Machine-learning estimates, not calculations

With estimated HSE06, we obtain for a nearest-neighbor pair of a chlorine atom at an interstitial site and aluminum at a titanium site in rutile TiO2 a reaction energy gain for Al_Ti(-1) + Cl_i(0) → Al_Ti–Cl_i(-1) of 0.3 eV.
Calculations on Lu on Hf's site next to Se on O's site in hafnon, HfSiO4 with ML-estimated HSE06 yield a binding energy when E_F lies at the valence band's top of 1.59 eV.
Calculations on beryllium in place of one zinc atom next to a Sn_Zn substitution in zinc-blende ZnTe with ML-predicted HSE06 yield a neutral-state association energy of 0.19 eV.
Calculations on the nearest-neighbour configuration of N at an interstitial site and an extra Ni atom between lattice sites in zinc-blende GaAs with estimated HSE06 yield an equilibrium binding energy at the conduction band's bottom of 0.63 eV.
Calculations on the K_i defect with substitutional Cl on the O site as its nearest neighbour in bixbyite In2O3 with ML-estimated HSE06 yield a stabilization energy of the pair in Cl_O(+1) + K_i(+1) → Cl_O–K_i(+2) of -0.32 eV.
With ML-HSE06, we obtain for the Sn_Si-N_i complex in α-quartz SiO2 a neutral binding energy of 0.37 eV.
Calculations on Li on Al's site next to Mo on Al's site in α-Al2O3 with ML-predicted HSE06 yield a fixed-charge binding energy for Li_Al(-2) + Mo_Al(-1) → Li_Al–Mo_Al(-3) of -0.73 eV.
Calculations on the Cu_Hf-S_O pair in monoclinic HfO2 with estimated HSE06 yield a binding energy (positive if they attract) (Cu_Hf(-1) + S_O(0) → Cu_Hf–S_O(-1)) of 2.82 eV.
Calculations on the C-on-La substitution next to Sc at a site normally held by La in hexagonal La2O3 in P-3m1 with ML-predicted HSE06 yield an association energy for C_La(+1) + Sc_La(0) → C_La–Sc_La(+1) of 0.5 eV.
Calculations on a nearest-neighbor pair of substitutional O on the N sublattice and Mn replacing an Al atom in wurtzite AlN in P63mc with ML-predicted HSE06 yield a Fermi-level-dependent binding energy at the valence band's top of -1.17 eV.
Calculations on the B_Si-Sb_C complex in 3C-SiC in F-43m with ML-HSE06 yield a binding energy for E_F pinned at the conduction band's bottom of 1.95 eV.
Calculations on Br on Sb's site next to In on Ga's site in zinc-blende GaSb in F-43m with ML-estimated HSE06 yield a binding energy for Br_Sb(+1) + In_Ga(0) → Br_Sb–In_Ga(+1) of 0.27 eV.
Calculations on Ag on Ge's site next to interstitial F in quartz-type GeO2 with ML-estimated HSE06 yield a E_B (neutral) of 1.33 eV.
With estimated HSE06, we obtain for a nearest-neighbor pair of a V_N vacancy and substitutional magnesium on the silicon sublattice in Si2N2O in Cmc21 an energy lowering upon pairing, Mg_Si(-1) + v_N(+1) → Mg_Si–v_N(0) of 2.89 eV.
With ML-estimated HSE06, we obtain for a N interstitial beside a Cr interstitial in monoclinic ZrO2 in P21/c a binding energy (positive if they attract) (between neutral defects) of 2.48 eV.
Calculations on substitutional S on the O sublattice paired with Sn at a Ga site in InGaZnO4 in P2/m (an ordered alloy) with ML-HSE06 yield an energy lowering upon pairing, S_O(+2) + Sn_Ga(+1) → S_O–Sn_Ga(+3) of -0.98 eV.
With surrogate HSE06, we obtain for Bi replacing a Ge atom paired with a K atom at an interstitial site in diamond-cubic Ge a binding energy of the +2 complex of -0.24 eV.
Calculations on silver on the silicon site paired with a platinum atom occupying a silicon site in diamond cubic Si in Fd-3m with ML-HSE06 yield a binding energy for all-neutral constituents of 1.54 eV.
Calculations on a nearest-neighbor pair of Te substituting for O and a N atom occupying an O site in β-Ga2O3 with surrogate HSE06 yield a binding energy of the neutral pair of 0.29 eV.
Calculations on a complex of Cl substituting for Se and a Mo atom occupying a Zn site in zinc-blende ZnSe with ML-predicted HSE06 yield a fixed-charge binding energy for Cl_Se(+1) + Mo_Zn(0) → Cl_Se–Mo_Zn(+1) of 0.4 eV.
Calculations on Be on the Al sublattice next to the Ga-on-La substitution in rhombohedral LaAlO3 with ML-HSE06 yield a binding energy for all-neutral constituents of 0.34 eV.
Calculations on Cl substituting for C paired with a Pd atom occupying a C site in C in Fd-3m with ML-estimated HSE06 yield a binding energy (Fermi level at mid-gap) of 4.53 eV.
With ML-HSE06, we obtain for the In_Al-H_i complex in zinc-blende AlAs a binding energy (positive if they attract) (Fermi level at mid-gap) of 0.09 eV.
With ML-predicted HSE06, we obtain for a complex of tin in place of one zinc atom and interstitial nickel in wurtzite ZnO a stabilization energy of the pair in Sn_Zn(+2) + Ni_i(+2) → Sn_Zn–Ni_i(+4) of -1.96 eV.